We used a machine-learned model to estimate what the named method would give for every value below; these are not calculations or measurements. Some random noise has been added.

Q: What is the estimated r2SCAN segregation energy per dopant atom for one Au atom in an interstitial position where YIn meets Si(111) (remark: an idealized interface)? A: -4.2 eV.
Density functional theory with estimated r2SCAN puts the interfacial segregation energy (energy at the preferred interface site, taking the semiconductor interior as zero) for Bi occupying one Si site at the interface between Ti2In5 and Si(111) (remark: an idealized interface) at -1.7 eV.
For the segregation energy per dopant atom for a substitutional As atom in the interfacial region of YGe/Si(001) (remark: an idealized interface), the estimated r2SCAN value is about -0.95 eV.
Estimated r2SCAN puts the segregation energy (minimum dopant energy over interface sites minus its energy within the semiconductor) for a single Se atom replacing Si at the buried interface of Hf2Cu-covered Si(001) (remark: an idealized interface) at -3.1 eV.
Density functional theory with estimated r2SCAN puts the interface segregation energy for a single C atom replacing Ge at the interface of Ti5Ge3 (Mn5Si3 type) on Ge(001) (remark: an idealized interface) at -2.8 eV.
The value we adopt for the estimated r2SCAN interface segregation energy (referenced to the dopant inside the semiconductor, negative if the best interface site attracts it) of an interface between Nb3Ge and Si(001) containing one Co atom in an interstitial position (remark: an idealized interface) is -2.0 eV.
Result for Li (bcc) on Ge(110) with Cu at an interstitial site at the interface (remark: an idealized interface), estimated r2SCAN level, segregation energy (dopant energy at the best interface site minus that inside the semiconductor): -1.7 eV.
The estimated r2SCAN functional places the interfacial segregation energy (energy at the preferred interface site, taking the semiconductor interior as zero) for Nb at an interstitial site at the interface of Ir (fcc) on Si(001) (remark: an idealized interface) at about -2.9 eV.
The segregation energy (final minus initial energy as the dopant leaves the semiconductor interior for the best interface site) obtained with estimated r2SCAN for an interface between Ni2In3 and Si(001) containing Mg on a host lattice site (remark: an idealized interface) is about -3.1 eV.
Estimated r2SCAN predicts the segregation energy (energy change on moving the dopant from inside the semiconductor to its most stable interface site) for an extra F atom between lattice sites where La3In meets Si(001) (remark: an idealized interface) to be -4.2 eV.
Entry for a single Na interstitial where IrSi meets SiGe(001) (remark: an idealized interface): estimated r2SCAN interfacial dopant segregation energy = -1.2 eV.
Within the estimated r2SCAN approximation, the best-site segregation energy (interface minus semiconductor interior) for one C atom in an interstitial position at the interface of Si(111) with an overlayer of Ta2Ni (relaxed from COD 1524530) (remark: an idealized interface) takes the value -2.2 eV.
Q: What is the estimated r2SCAN segregation energy (final minus initial energy as the dopant leaves the semiconductor interior for the best interface site) for a substitutional Be atom at the interface of Si(111) with an overlayer of PtGe (remark: an idealized interface)? A: about -1.9 eV.
The predicted segregation energy (negative when the best interface site is more stable than a site inside the semiconductor) for the Hf interstitial at the buried interface of amorphous Ta0.7La0.3O2.2-covered Si(001) (remark: an idealized interface; a learned potential made the glass), using estimated r2SCAN, is -3.87 eV.
For reference, the estimated r2SCAN segregation energy for the Si_Ge substitutional defect at the boundary between Ge(001) and a film of Y3Si5 (AlB2 type with ordered vacancies) (remark: an idealized interface) is -0.5 eV.
For the dopant segregation energy for the W interstitial at the Si(110) face beneath a layer of SrSi (remark: an idealized interface), the estimated r2SCAN value is -1.0 eV.
